Properties predicted by machine learning for real and hypothetical materials (not calculations).

Compound & Space group & Theory & Stiffness matrix element C$_{66}$ [GPa] \\
\hline
NiSb$_3$Zr$_2$ & No. 115 & ML-r2SCAN meta-GGA & 81 \\
Rh2Ge & Pnma & ML-r2SCAN meta-GGA & 90 \\
As$_4$Hf$_2$Ni$_2$Ru$_2$Zr & No. 6 & ML-r2SCAN meta-GGA & 79 \\
Al$_2$FeHf$_2$Ir$_2$Mn & No. 115 & ML-r2SCAN meta-GGA & 44 \\
Au$_{10}$Co$_3$Ga$_4$Pt$_{13}$Sn$_4$ & No. 65 & ML-r2SCAN meta-GGA & 47 \\
AlCo$_7$Cr$_4$Fe$_8$Mn$_8$W$_4$ & No. 63 & ML-r2SCAN meta-GGA & 93 \\
SrAgAs2 & Cmcm & ML-r2SCAN meta-GGA & 19 \\
Ba3Zn2Si3Pt4 & Immm & ML-r2SCAN meta-GGA & 21 \\
Cs3Ba2TaO6 & C2/m & ML-r2SCAN+rVV10 & 27 \\
TiPdIr & Imm2 & ML-r2SCAN meta-GGA & 131 \\
AsScSe$_3$ & No. 12 & ML-r2SCAN+rVV10 & 23 \\
BaBiCu$_9$MgPd$_6$Zn$_{11}$ & No. 129 & ML-r2SCAN meta-GGA & 31 \\
NiSiZr & No. 63 & ML-r2SCAN meta-GGA & 118 \\
La$_3$MnN$_6$ & No. 36 & ML-r2SCAN+U & 34 \\
AuBi$_2$O$_6$Sn & No. 14 & ML-r2SCAN meta-GGA & 43 \\
Al$_4$CuY$_5$ & No. 123 & ML-r2SCAN meta-GGA & 62 \\
Hf$_2$Ni$_9$Sb & No. 123 & ML-r2SCAN meta-GGA & 114 \\
AlPt$_2$SrZn & No. 119 & ML-r2SCAN meta-GGA & 27 \\
Ag3Ir & Pmmn & ML-r2SCAN meta-GGA & 34 \\
MnO$_{52}$Ti$_{25}$ & No. 82 & ML-r2SCAN+U & 68 \\
MgPt$_2$ & No. 62 & ML-r2SCAN meta-GGA & 81 \\
AlN$_4$Ti$_4$ & No. 87 & ML-r2SCAN meta-GGA & 148 \\
MnNaS$_3$Sn & No. 63 & ML-r2SCAN meta-GGA & 12 \\
AlP$_2$RuZr & No. 119 & ML-r2SCAN meta-GGA & 94 \\
CsF$_5$Po & No. 62 & ML-r2SCAN meta-GGA & 10 \\
Zn2Pd3RhBi4 & P-4m2 & ML-r2SCAN meta-GGA & 23 \\
Cd$_2$MgS$_3$ & No. 9 & ML-r2SCAN meta-GGA & 21 \\
lanthanum magnesium borate & No. 14 & ML-r2SCAN meta-GGA & 84 \\
CFe$_2$Ga$_2$IrTi$_2$ & No. 115 & ML-r2SCAN meta-GGA & 69 \\
Al$_2$La$_9$NiPtZr & No. 129 & ML-r2SCAN meta-GGA & 21 \\
C$_4$Co$_3$In$_4$La$_8$Pt & No. 10 & ML-r2SCAN meta-GGA & 32 \\
TaZr$_4$ & No. 87 & ML-r2SCAN meta-GGA & 28 \\